Estimated by a model fitted to DFT

surrogate r2SCAN+rVV10 gives MoGe2(100) [Pnma] covered by In(101) [I4/mmm] a work of separation of 1.8 J/m².
surrogate r2SCAN+rVV10 gives CrB(021) [Cmcm] covered by Nb(110) [Im-3m] a work of separation of 6.6 J/m².
surrogate r2SCAN+rVV10 predicts that SiC2N4(110) [Pn-3m] covered by Na2O(110) [Fm-3m] has a work of separation of 0.7 J/m².
surrogate r2SCAN+rVV10 gives the Ru(0001)/NaTaO3(120) interface (remark: this method failed a lab check: a work of adhesion's change between two substrates) a work of separation of 1.2 J/m².